Estimates, from a fitted model

For each compound: ML-estimated bulk modulus B [GPa]; ML-estimated Debye characteristic temperature [K]
HfNbCuMg = 108, 287
EuCo = 38.3, 182
BiPdS = 85, 195
NiS2O6 = 34.4, 374
Na3HgNO5 = 37.6, 251
Mg0.04Mn0.96Cr2O4 = 200, 562
Zr5N4 = 213, 533
Er3Si7W = 122, 416
PtN1.82O0.18 = 189, 368
CaMn (space group Fm-3m) = 35.7, 258
MoNiC2 = 272, 627
Mg2CrC4 = 117, 624
DyVS3 (space group Pnma, #62) = 95, 330
Hf6Ag2O5 = 185, 309
Zr22As13 = 125, 311
Re0.07Ir0.93 = 354, 406
LiSm(CO3)2 = 81, 448
RhSF = 68, 306
Al2GeO5 = 155, 723
Re3Ge6.57Ga0.43 = 173, 429
CSi2 = 171, 930
Ta4SnS4 = 102, 258
Al4GeC4 = 167, 722
O13Se4Tb10Ti = 119, 345
Sr3Sm6Pm4Lu6O27 = 140, 392
NaC2O2N2H4Br = 14.1, 261
LaMn0.53Ga0.47O3 = 162, 426
HfZrAlV = 116, 281
Pb0.7Ba0.3BiO2I = 40.0, 172
Cu1.746Ag0.054Se = 78, 208
P0.3W0.7C = 340, 634
SbTe (space group P2_12_12_1, #19) = 36.1, 172